# Estimates from a network trained on simulations for possibly hypothetical materials

Q: What does ML-DFT-r2SCAN give for Ba2AgTe2F (space group R-3m, #166)?
A: The band strength A of the most intense IR absorption is 429 km/mol.

Q: What does ML-DFT-r2SCAN give for BaMg2PtAg intermetallic (space group I4mm, #107)?
A: The free-carrier plasma energy without interband screening is 4.7 eV.

Task: estimate the ML-r2SCAN+rVV10 result for amorphous lanthanum-germanium-antimony-sulfur (53 at.% La, 14 at.% Ge, 16 at.% Sb and 17 at.% S) (remark: a learned potential made the glass).
Answer: average coordination number 8

Q: What does ML-r2SCAN+U give for TlVOF3 (space group Pbam)?
A: The 11 component of the elastic stiffness tensor in Voigt notation is 69 GPa.

Q: What does ML-r2SCAN+rVV10 give for the Ba5Nb4O15(0001)/CaO(100) interface?
A: The dipole-induced potential shift at the interface is -0.7 eV.

Task: estimate the ML-r2SCAN+U result for Li4MnSbO6 (space group C2, #5).
Answer: 44 component of the elastic stiffness tensor in Voigt notation 59 GPa

Task: estimate the ML-DFT-r2SCAN result for SrY2Zn2Bi4Pt10 (space group C2/m, #12).
Answer: 13 component of the elastic stiffness tensor in Voigt notation 79 GPa

Task: estimate the ML-r2SCAN and HSE06 result for Rb(Sn2)F (space group C2221, #20).
Answer: total infrared intensity 921 km/mol